# Learned estimates of DFT results for possibly hypothetical materials (not first-principles results)

| compound | space group | theory | longitudinal sound velocity [km s⁻¹] |
|---|---|---|---|
| Ti₄AuAlC₂ | No. 187 | ML-DFT (r2SCAN) | 6.5 |
| CaCoIrGe2 | I-4m2 | ML-DFT (r2SCAN) | 4.9 |
| Tb₁₆GaFeSiP₁₈ | No. 156 | ML-DFT (r2SCAN) | 5.0 |
| PdAu₅Al | No. 123 | ML-DFT (r2SCAN) | 3.4 |
| Bi₂WPt₃O₈ | No. 2 | ML-r2SCAN+U | 3.7 |
| Mg6ZnC3 | Ia-3 | ML-DFT (r2SCAN) | 7.3 |
| BaLaAl₂Ge₂ | No. 164 | ML-DFT (r2SCAN) | 4.8 |
| ZnAg₂Al₂ | No. 194 | ML-DFT (r2SCAN) | 4.4 |
| Ni₈SiAs₂ | No. 12 | ML-DFT (r2SCAN) | 5.4 |
| LuAu4B4 | P42/nmc | ML-DFT (r2SCAN) | 4.0 |
| TaInCo2Mo3W | P21/m | ML-DFT (r2SCAN) | 5.3 |
| Bi3Ga5SiO14 | P3 | ML-DFT (r2SCAN) | 4.7 |
| La₁₀Ge₂B₆Pt₅ | No. 82 | ML-DFT (r2SCAN) | 3.8 |
| Ce₂Au₄TiP₃ | No. 115 | ML-DFT (r2SCAN) | 3.9 |
| AcV(PO₄)₂ | No. 2 | ML-r2SCAN+U | 5.5 |
| NbCuIn | No. 139 | ML-DFT (r2SCAN) | 4.9 |